Within ML-r2SCAN+rVV10, Os(0001) on ThO2(111) (fluorite structure) (remark: this method failed a lab check) is found to have a work of separation (WoS) of 1.3 J m-2.
Within ML-DFT (r2SCAN), GaAgBaF6 (P312) is found to have a mh* of 27 m0.
Within ML-r2SCAN+rVV10, ScAlN2(010) [wurtzite (10-10)] on a TiN(100) substrate (remark: this method failed a lab check) is found to have a work of interfacial separation of 1.6 J m-2.
Within ML-r2SCAN+U, Mg2FeF6 (P42/mnm) (remark: without LO-TO splitting) is found to have a maximum zone-center phonon frequency (no LO-TO splitting) of 559 1/cm.
Within ML-r2SCAN with HSE06's shift, glassy Nb0.56Na0.34Mg0.1O1.67 (remark: a learned potential made the glass; this method failed a lab check) is found to have an estimated band gap energy by the Tauc method of 4.4 eV.
IrCuGa3(001) (C2/m, monoclinic) was studied in an ML model of the study of adsorption in HSE06 (starting from r2SCAN's structures), where its oxygen adsorption energy calculated with the HSE06 hybrid functional equals 0.4 eV.
Within ML-hybrid DFT (HSE06), CuMgSi2S6 (P2_1/c, monoclinic) is found to have an estimated VBM–CBM gap of 1.1 eV.
Within ML-DFT (r2SCAN), ordered Al0.75In2.25BiTe6(110) (C2/m, monoclinic) is found to have an ionisation energy of 5.3 eV.
Within ML-DFT (r2SCAN), Li2CdSiS4(010) (Pmn2_1, orthorhombic) (from the bulk band edges) is found to have an ionisation energy of 6.2 eV.
Within ML-HSE06+SOC, In0.0625Ga0.9375As0.625P0.375/Si0.125Ge0.875 on GaAs(001) (remark: this method failed a lab check) is found to have a valence-band edge of the first layer above that of the second layer of -0.6 eV.
Within ML-DFT (r2SCAN), Zn7HfPO4N5 (Cc, monoclinic) is found to have a modulus of elasticity in shear of 56 GPa.
V4Co3Ge7B4 (R3m, rhombohedral) was studied in ML-DFT (r2SCAN), where its bulk modulus B equals 172 GPa.
the amorphous Hf0.9P0.1O2.05–SiGe interface was studied in ML-r2SCAN with hybrid band edges (remark: a learned potential made the glass; this method failed a lab check), where its ΔEc (insulator relative to the semiconductor) equals 2.2 eV.
Ti5Al2C3(0001) on a RbLuSe2(10-14) substrate was studied in ML-r2SCAN+rVV10 (remark: this method failed a lab check), where its work of interfacial separation equals 1.4 J m-2.
Within ML-RPBE, TiIrBe4(111) (F-43m, cubic) is found to have a RPBE-calculated nitrogen adsorption energy ΔE_N* of -1.8 eV.
Within ML-hybrid DFT (HSE06), Rb6Ti2GeSe6O3 (Cmmm, orthorhombic) is found to have an estimated VBM–CBM gap of 2.7 eV.
Within ML-r2SCAN+rVV10 with HSE06 band edges, a Si vacancy defect in Ag2HgSiTe3S (Cm, monoclinic) (remark: further charges may be stable) is found to have a (+1/0) charge transition level above the VBM of 0.3 eV.
amorphous Al60Ge21Mg19 oxynitride with 34% N was studied in ML-r2SCAN with HSE06's shift (remark: a learned potential made the glass; this method failed a lab check), where its estimated band gap energy by the Tauc method equals 4.0 eV.
Y8PdGa2 (C2/m, monoclinic) was studied in ML-DFT (r2SCAN), where its estimated VBM–CBM gap equals 0.0 eV.
Within ML-DFT (r2SCAN), glassy Si0.35Sc0.33Ta0.21Ti0.11O1.94 (remark: a learned potential made the glass) is found to have a formation energy of -3.2 eV atom⁻¹.
Within ML-DFT (r2SCAN), Y2Te2Se (R-3m, rhombohedral) is found to have a r2SCAN high-frequency relative permittivity of 7.5.
Within ML-DFT (r2SCAN), the (101) surface of In14GaBi (P4/mmm) is found to have a surface energy γ of 0.3 J m-2.
1L-MoSi2N4/VTe2 was studied in ML-r2SCAN+rVV10 with HSE06 band edges (remark: this method failed a lab check), where its Schottky barrier height for electrons equals 1.1 eV.
CaWB4(130) (Pbam, orthorhombic) was studied in ML-DFT (r2SCAN), where its E_vac − EF equals 3.9 eV.
ordered CdSn0.5Si0.5Sb2 (I-4, tetragonal) was studied in ML-DFT (r2SCAN), where its directionally averaged lattice thermal conductivity κl at 300 K for a monoisotopic composition (Peierls–Boltzmann equation, r2SCAN) equals 5 W/m·K.
CoBa3Zn2 (P6/mmm, hexagonal) was studied in ML-DFT (r2SCAN), where its bulk modulus B equals 20 GPa.
glassy Sb0.71Te0.12S0.17 was studied in ML-r2SCAN+rVV10 (remark: a learned potential made the glass), where its E equals 27 GPa.
Within ML-r2SCAN+rVV10, SrLaAl8 (I41md) is found to have a ΔHf of -0.3 eV atom⁻¹.
Within ML-r2SCAN with HSE06 band edges, W substituting for Nb in Bi7Nb3O18 (P1, triclinic) (remark: further charges may be stable) is found to have a (0/-1) charge transition level above the VBM of 3.2 eV.
AlN(000-1) covered by PdGa was studied in ML-r2SCAN with HSE06 band edges (remark: this method failed a lab check), where its Schottky barrier height for electrons equals 3.2 eV.
AlGaN2(000-1) covered by ScSb was studied in ML-DFT (r2SCAN), where its interfacial energy equals 0.4 J m-2.
Within ML-DFT (r2SCAN), crystalline Mo3TaC4/amorphous HfO2 (remark: a learned potential made the glass) is found to have a work of adhesion Wad for rigid separation of 1.5 J m-2.